These calculated values have been blurred a little, so none is exact

Within approximate HSE06 hybrid DFT, hafnium on the aluminum site adjacent to zirconium on the aluminum site (Hf(Al)–Zr(Al)) in alpha-Al₂O₃ is found to have a binding energy (positive if they attract) (between neutral defects) of 2.14 eV. Within approximate HSE06 hybrid DFT, Ca on Zr's site next to N on O's site in monoclinic ZrO2 (space group P21/c) (remark: the host may rearrange around N_O(+3)) is found to have a binding energy (positive if they attract) (Ca_Zr(-2) + N_O(+3) → Ca_Zr–N_O(+1)) of 2.77 eV. Within approximate HSE06 hybrid DFT, La on Hf's site next to Sn on Hf's site in monoclinic HfO2 (space group P21/c) (remark: the host may rearrange around La_Hf–Sn_Hf(+1)) is found to have a transition level above valence band (+1/0) of 0.22 eV. Strontium on the hafnium site adjacent to titanium on the hafnium site (Sr(Hf)–Ti(Hf)) in ordered Hf₀.₅Zr₀.₅O₂ (space group Pc) (ordered mixed crystal) was studied in approximate HSE06 hybrid DFT, where its binding energy (positive if they attract) (Fermi level at mid-gap) equals 0.16 eV.